Estimates for ideal, clean interfaces

surrogate r2SCAN+rVV10 predicts that a cubic Fe<sub>4</sub>N (111)/rhombohedral Bi (0001) stack has an ideal work of separation (W<sub>sep</sub>) of 1.91 J/m².

surrogate r2SCAN+rVV10 gives a tetragonal CuAu (110)/hexagonal Pd<sub>2</sub>Si (10-10) stack an ideal work of separation (W<sub>sep</sub>) of 2.79 J/m².

surrogate r2SCAN+rVV10 gives P2/c ScTaO4(110) on Fm-3m CaF2(111) an ideal work of separation (W<sub>sep</sub>) of 0.92 J/m².

surrogate r2SCAN+rVV10 gives P63/mmc MnSb(10-10) on I4/m Nb5Se4(100) an ideal work of separation (W<sub>sep</sub>) of 0.98 J/m².

surrogate r2SCAN+rVV10 gives a cubic FeNi<sub>3</sub> (111)/tetragonal ZrS (001) stack an ideal work of separation (W<sub>sep</sub>) of 1.91 J/m².

surrogate r2SCAN+rVV10 gives W (110) bonded to pseudobrookite-type Ta<sub>3</sub>N<sub>5</sub> (011) (remark: this method failed its lab check) a separation work of 2.56 J/m².

surrogate r2SCAN+rVV10 gives Pnnm CuSe2(010) on C2/m BiSe2(100) (remark: this method failed a lab check: work of separation) an ideal work of separation (W<sub>sep</sub>) of 0.38 J/m².

surrogate r2SCAN+rVV10 predicts that a cubic ZrB<sub>12</sub> (110)/cubic CdTe (110) stack (remark: this method failed a lab check: work of separation) has an ideal work of separation (W<sub>sep</sub>) of 1.14 J/m².

surrogate r2SCAN+rVV10 predicts that a δ-NbN (100)/brownmillerite Ba<sub>2</sub>In<sub>2</sub>O<sub>5</sub> (100) stack (remark: this method failed a lab check: work of separation) has an ideal work of separation (W<sub>sep</sub>) of 2.44 J/m².

surrogate r2SCAN+rVV10 gives a tetragonal HfO<sub>2</sub> (101)/trigonal SnS<sub>2</sub> (0001) stack an ideal work of separation (W<sub>sep</sub>) of 0.48 J/m².

surrogate r2SCAN+rVV10 predicts that a L10 NbIr (101)/hexagonal Tb (10-11) stack has an ideal work of separation (W<sub>sep</sub>) of 3.33 J/m².

surrogate r2SCAN+rVV10 predicts that a fcc Au (111)/cubic Sc<sub>3</sub>InN (110) stack has an ideal work of separation (W<sub>sep</sub>) of 2.84 J/m².

surrogate r2SCAN+rVV10 predicts that an α-Ge<sub>3</sub>N<sub>4</sub> (10-10)/rock-salt KH (100) stack has an ideal work of separation (W<sub>sep</sub>) of 1.63 J/m².

surrogate r2SCAN+rVV10 predicts that Pt (111) bonded to WSi-terminated W5Si3-type W<sub>5</sub>Si<sub>3</sub> (110) (remark: this method has passed no lab check, and failed one on pairs that react) has a separation work of 5.15 J/m².

surrogate r2SCAN+rVV10 predicts that Fm-3m Rb2Se(110) on F-43m ZnSe(110) has an ideal work of separation (W<sub>sep</sub>) of 0.59 J/m².

surrogate r2SCAN+rVV10 gives a tetragonal ZnP<sub>2</sub> (001)/tetragonal HfO<sub>2</sub> (100) stack an ideal work of separation (W<sub>sep</sub>) of 0.74 J/m².

surrogate r2SCAN+rVV10 predicts that a cubic CuCl (110)/chalcopyrite AgGaTe<sub>2</sub> (110) stack has an ideal work of separation (W<sub>sep</sub>) of 0.21 J/m².

surrogate r2SCAN+rVV10 predicts that a ferroelectric orthorhombic ZrO<sub>2</sub> (100)/cubic ScN (100) stack has an ideal work of separation (W<sub>sep</sub>) of 1.78 J/m².

surrogate r2SCAN+rVV10 predicts that a B2 ErMg (110)/tetragonal Co<sub>2</sub>B (101) stack has an ideal work of separation (W<sub>sep</sub>) of 3.57 J/m².

surrogate r2SCAN+rVV10 gives a rock-salt HoS (100)/trigonal HfSe<sub>2</sub> (0001) stack (remark: this method failed a lab check: work of separation) an ideal work of separation (W<sub>sep</sub>) of 0.78 J/m².

surrogate r2SCAN+rVV10 predicts that a fcc Ag (111)/ferroelectric orthorhombic ZrO<sub>2</sub> (110) stack (remark: this method failed a lab check: work of separation) has an ideal work of separation (W<sub>sep</sub>) of 0.95 J/m².

surrogate r2SCAN+rVV10 gives F-43m CdTe(110) on P-3m1 CaCd2Sb2(10-11) an ideal work of separation (W<sub>sep</sub>) of 0.39 J/m².

surrogate r2SCAN+rVV10 predicts that a half-Heusler TmNiSb (100)/cubic Si (100) stack has an ideal work of separation (W<sub>sep</sub>) of 2.35 J/m².

surrogate r2SCAN+rVV10 gives a cubic ThN (111)/orthorhombic Mo<sub>2</sub>C (101) stack an ideal work of separation (W<sub>sep</sub>) of 3.8 J/m².

surrogate r2SCAN+rVV10 gives TiN (001) bonded to anti-anatase-type Mo<sub>2</sub>N (100) (remark: this method has passed no lab check, and failed one on pairs that react) a separation work of 3.54 J/m².

surrogate r2SCAN+rVV10 predicts that a cubic SrMg (110)/tetragonal CuGaTe<sub>2</sub> (110) stack (remark: this method failed a lab check: work of separation) has an ideal work of separation (W<sub>sep</sub>) of 1.52 J/m².

surrogate r2SCAN+rVV10 predicts that a cubic GaAs (100)/rhombohedral RbTmO<sub>2</sub> (0001) stack has an ideal work of separation (W<sub>sep</sub>) of 0.4 J/m².

surrogate r2SCAN+rVV10 gives a CsCl-type NdHg (100)/tetragonal BaCu<sub>2</sub>O<sub>2</sub> (001) stack (remark: this method failed a lab check: work of separation) an ideal work of separation (W<sub>sep</sub>) of 2.76 J/m².

surrogate r2SCAN+rVV10 predicts that a cubic Rb<sub>2</sub>Se (110)/rhombohedral BaTiO<sub>3</sub> (11-20) stack has an ideal work of separation (W<sub>sep</sub>) of 0.77 J/m².

surrogate r2SCAN+rVV10 gives a cubic AlP (100)/tetragonal BaSrTi<sub>2</sub>O<sub>6</sub> (110) [perovskite (100)] stack an ideal work of separation (W<sub>sep</sub>) of 1.85 J/m².

surrogate r2SCAN+rVV10 gives a rutile RuO<sub>2</sub> (101)/hexagonal PbI<sub>2</sub> (0001) stack (remark: this method failed a lab check: work of separation) an ideal work of separation (W<sub>sep</sub>) of 0.27 J/m².

surrogate r2SCAN+rVV10 predicts that a L12 ThRh<sub>3</sub> (111)/trigonal Ti<sub>6</sub>O (0001) stack has an ideal work of separation (W<sub>sep</sub>) of 5.08 J/m².